{"compound": "Ir contact on AlP(110)", "method": "ML-DFT (r2SCAN)", "specific interface energy γi [J/m²]": 0.6}